SrCrO₄ (strontium chromate(VI)) (Cmcm, No. 63), neutral vacancy on the oxygen sublattice, μ_O at the O-rich limit
functional: ML-r2SCAN
defect formation enthalpy ΔHf: 3.67 eV

Sc₄C₃(110) covered by Cu₃Al(021)
functional: ML-r²SCAN+rVV10 with HSE06 band edges
remark: this method failed a lab check
n-SBH: 0.84 eV

4H-SiC–amorphous Zr₀.₆Pr₀.₄O₁.₈ interface
functional: ML-r²SCAN with hybrid band edges
remark: a learned potential made the glass; this method failed a lab check; 4f levels left out
electron injection barrier: 0.28 eV

Pd₂OGe(111) slab (P4/mmm, No. 123)
functional: ML-r2SCAN
work function: 4.94 eV

intermetallic VFe₂Pd₈(113̄) slab (C2/m, No. 12)
functional: ML-r2SCAN
surface energy per unit area: 1.71 J/m²

BiAsSeS₂ (P2₁/c, No. 14)
functional: ML-r2SCAN
high-frequency dielectric constant ε∞ (r2SCAN): 10.8

two-layer MgPTe₃ slab
functional: ML-r²SCAN+rVV10
remark: this method failed a lab check
work of separation W_sep: 0.247 J/m²

La0.5Bi0.5Sc0.5In0.5O3/BiIn0.25Lu0.75O3 on LaInO3(001)
functional: an ML model of a dielectric-dependent hybrid with spin–orbit coupling
remark: this method failed a lab check
valence band offset Ev(La₀.₅Bi₀.₅Sc₀.₅In₀.₅O₃) − Ev(BiIn₀.₂₅Lu₀.₇₅O₃): -0.33 eV

AgLuCl4 (I41/a)
functional: ML-r²SCAN0
high-frequency dielectric constant: 3.19

YSb on Si(110), with segregated H
functional: ML-r2SCAN
interface energy E_int: 0.97 J/m²

V(110)–WO₃(010) interface
functional: ML-r²SCAN+rVV10 with HSE06 band edges
n-SBH: -0.13 eV

Pb(110)/ML ZrNCl junction
functional: ML-r²SCAN+rVV10 with HSE06 band edges
remark: this method failed a lab check
n-SBH: 0.13 eV

GaN (gallium mononitride) (F4̄3m, No. 216), sulfur substitutional on nitrogen
functional: ML-HSE06
remark: further charges may be stable
donor level (+1/0) above Ev: 2.99 eV

TaSe₂/ML Bi₂Se₃ junction
functional: ML-r²SCAN+rVV10
unrelaxed work of adhesion: 0.26 J/m²

intermetallic LiCaGa₂(110) slab (F4̄3m, No. 216)
functional: ML-r2SCAN
surface energy per unit area: 0.71 J/m²

MgF₂·H₂O (Cmcm, No. 63)
functional: ML-r2SCAN
predicted band gap: 6.94 eV

TeS₂ (tellurium disulfide) (Pa3̄, No. 205), temperature: 300
functional: ML-r²SCAN+rVV10
isotope-pure κph at T = 300 K, averaged over directions (BTE, r2SCAN): 1.37 W/mK

LaCoP (lanthanum cobalt phosphide) (Pnma, No. 62)
functional: ML-r2SCAN
room-temperature resistivity: 182 uOhm cm

Sn(100)/ML MoSSe (S side down) junction
functional: ML-r²SCAN+rVV10 with HSE06 band edges
remark: this method failed a lab check
n-SBH: 0.35 eV

4H-SiC–amorphous Ga₀.₈Ba₀.₂O₁.₄ interface
functional: ML-r²SCAN with hybrid band edges
remark: a learned potential made the glass; this method failed a lab check
electron injection barrier: -0.60 eV

Na₂MgHfTe₄ (sodium magnesium hafnium telluride) (P2/m, No. 10)
functional: ML-HSE06
predicted band gap: 0.75 eV

La₂Te₃ (dilanthanum tritelluride) (Fddd, No. 70), V_Te migration, ion charge: -2, path: the easiest
functional: ML-r²SCAN on a learned potential's paths
migration energy ΔEm: 1.47 eV

Sc deposited on AlGaN₂(0001̄)
functional: ML-r2SCAN
interface energy E_int: -4.10 J/m²

Ca(111) on ZrSiO4(100) (zircon structure)
functional: ML-r²SCAN+rVV10
remark: this method failed a lab check
W_sep: 1.21 J/m²